| Compound | Symmetry | Method | ε_2^inter(2 eV) |
|---|---|---|---|
| La8PdAg2 | C2/m | ML-r2SCAN | 20.0 |
| TaPd3 | I4/mmm | ML-r2SCAN | 24.7 |
| Mn2ZnAl | Fm-3m | ML-r2SCAN | 11.3 |
| AgPdSe4 | P2/c | ML-r2SCAN | 14.2 |
| Hf3PtS | Cmcm | ML-r2SCAN | 20.8 |
| RbTh3Sn6Os6 | Amm2 | ML-r2SCAN | 15.1 |
| FeRh3N | Pm-3m | ML-r2SCAN | 31.0 |
| Sc8GeO4S3 | R-3m | ML-r2SCAN | 7.9 |